Estimates for ideal, clean interfaces

ML-estimated r2SCAN+rVV10 run on CrSi₂(101̄0) (P6₂22)/MnO₂(110) (P4₂/mnm) interface finished: work per unit area to separate the interface into two free surfaces = 2.9 J/m²
ML-estimated r2SCAN+rVV10 run on BP(100) (F4̄3m)/MgTa₂O₆(100) (P4₂/mnm) interface finished: work per unit area to separate the interface into two free surfaces = 1.8 J/m²
ML-estimated r2SCAN+rVV10 run on Fm-3m Rh(111) on P4/nmm BiOF(001) (remark: this method failed a lab check: work of separation) finished: work per unit area to separate the interface into two free surfaces = 0.8 J/m²
ML-estimated r2SCAN+rVV10 run on NiB(110) (Cmcm)/MoSi₂(101) (I4/mmm) interface finished: work per unit area to separate the interface into two free surfaces = 3.3 J/m²
ML-estimated r2SCAN+rVV10 run on P42/mnm Bi2MgO6(110) on P-4m2 AlGaAs2(100) [zincblende (110)] finished: work per unit area to separate the interface into two free surfaces = 3.9 J/m²
ML-estimated r2SCAN+rVV10 run on KTbS₂(0001) (R3̄m)/GaAs(111)B (F4̄3m) interface finished: work per unit area to separate the interface into two free surfaces = 0.8 J/m²
ML-estimated r2SCAN+rVV10 run on Ta₄AlC₃(0001) (P6₃/mmc)/NbRh₃(111) (Pm3̄m) interface finished: work per unit area to separate the interface into two free surfaces = 5.4 J/m²
ML-estimated r2SCAN+rVV10 run on PdCoO₂(011̄5) (R3̄m)/RuO₂(110) (P4₂/mnm) interface finished: work per unit area to separate the interface into two free surfaces = 1.8 J/m²